BaZn<sub>2</sub>(AlO<sub>3</sub>)<sub>2</sub> (C2/m, no. 12)
functional: ML-r²SCAN
conduction-band effective mass: 0.42 m_e

Ni2(SeO3)(SeO4) (Cm)
functional: ML-r2SCAN+U+rVV10
conduction-band effective mass: 4.6 m_e

K<sub>3</sub>LiHf<sub>2</sub>Te<sub>6</sub> (C2/m, no. 12)
functional: ML-r²SCAN
conduction-band effective mass: 0.76 m_e

C<sub>13</sub>H<sub>16</sub>ClCuN<sub>3</sub>O<sub>3</sub> (P-1, no. 2)
functional: ML-r2SCAN+rVV10
conduction-band effective mass: 24.5 m_e

Sb2SSe2 (R-3m)
functional: ML-r2SCAN+rVV10
conduction-band effective mass: 0.169 m_e

BiInBr<sub>6</sub> (C2, no. 5)
functional: ML-r2SCAN+rVV10
conduction-band effective mass: 1.22 m_e

NaCeO(AsO<sub>4</sub>) (C2/c, no. 15)
functional: ML-r²SCAN
conduction-band effective mass: 48 m_e

RbAgZrBr<sub>6</sub> (P-31c, no. 163)
functional: ML-r2SCAN+rVV10
conduction-band effective mass: 6.7 m_e

Cs<sub>3</sub>NaCr<sub>2</sub>S<sub>8</sub> (P-3m1, no. 164)
functional: ML-r²SCAN
conduction-band effective mass: 2.65 m_e

Li4ZrTiN4 (P1)
functional: ML-r²SCAN
conduction-band effective mass: 1.24 m_e

EuSn2H4OsBr4 (Cmc21)
functional: ML-r²SCAN
conduction-band effective mass: 0.90 m_e

Ga<sub>2</sub>MoO<sub>5</sub> (C2/c, no. 15)
functional: ML-r2SCAN+U
conduction-band effective mass: 2.8 m_e

Pb<sub>2</sub>Hf<sub>7</sub>O<sub>16</sub> (R-3, no. 148)
functional: ML-r²SCAN
conduction-band effective mass: 1.82 m_e

LiLa<sub>4</sub>NaO<sub>8</sub> (P6<sub>3</sub>mc, no. 186)
functional: ML-r²SCAN
conduction-band effective mass: 4.0 m_e

C<sub>34</sub>H<sub>20</sub>Ir<sub>4</sub>O<sub>2</sub> (P-1, no. 2)
functional: ML-r2SCAN+rVV10
conduction-band effective mass: 3.9 m_e

Mg<sub>2</sub>ZnSe<sub>2</sub>S (Cmc2<sub>1</sub>, no. 36)
functional: ML-r²SCAN
conduction-band effective mass: 0.217 m_e